Machine-learning estimates, not calculations

Calculations on a pair made of Fe at an interstitial site and Cl at a substitutional site in Si-I with surrogate HSE06 yield a complex binding energy (energy released on pairing) for Cl_Si^{•} + Fe_i^{•} -> (Cl_Si–Fe_i)^{••} of 0.72 eV.
Calculations on migration of the As interstitial in bixbyite Sc2O3 (-1 charge state) with ML-HSE06 yield a migration barrier of 1.27 eV.
With surrogate HSE06, we obtain for migration of the Fe interstitial in wurtzite ZnO (neutral) a migration barrier of 0.68 eV.
With ML-HSE06, we obtain for a pair made of Co at an interstitial site and Re incorporated on the Hf sublattice in m-HfO2 a complex binding energy (energy released on pairing) for Re_Hf′′ + Co_i′ -> (Re_Hf–Co_i)′′′ of 0.83 eV.
Calculations on a pair made of Ni incorporated on the Si sublattice and B incorporated on the C sublattice in 4H-SiC with ML-predicted HSE06 (remark: shallow levels aren't counted) yield a trap level E_t − E_v (+1/0) of 0.44 eV.
Calculations on a pair made of F at an interstitial site and La incorporated on the Ga sublattice in wurtzite GaN (P63mc) with ML-estimated HSE06 (remark: shallow levels aren't counted) yield a trap level E_t − E_v (+1/0) of 0.56 eV.
With estimated HSE06, we obtain for a pair made of Mg incorporated on the Ti sublattice and Li incorporated on the Ti sublattice in rutile TiO2 a complex binding energy (energy released on pairing) for Fermi level at the host's own trapped hole's level of 0.74 eV.
Calculations on a pair made of Co at an interstitial site and S incorporated on the As sublattice in cubic GaAs with ML-estimated HSE06 (remark: shallow levels aren't counted) yield a trap depth E_c − E_t (+2/0) of 0.2 eV.
Calculations on a pair made of Ga incorporated on the Si sublattice and Fe incorporated on the Si sublattice in α-quartz SiO2 (P3221) with ML-predicted HSE06 yield a complex binding energy (energy released on pairing) for Fe_Si^{×} + Ga_Si^{×} -> (Fe_Si–Ga_Si)^{×} of 1.02 eV.
Calculations on a pair made of S incorporated on the O sublattice and Cl incorporated on the O sublattice in baddeleyite (ZrO2) with ML-predicted HSE06 yield a complex binding energy (energy released on pairing) for Fermi level in the middle of the gap of 0.35 eV.
With ML-HSE06, we obtain for Ga on In's site next to interstitial Cu in bixbyite In2O3 (Ia-3) (remark: shallow levels aren't counted) a trap level E_t − E_v (+2/+1) of 1.56 eV.
With surrogate HSE06, we obtain for a pair made of Mg at a substitutional site and In at a substitutional site in Ge-I (remark: shallow levels aren't counted) a trap level E_t − E_v (−2/−3) of 0.68 eV.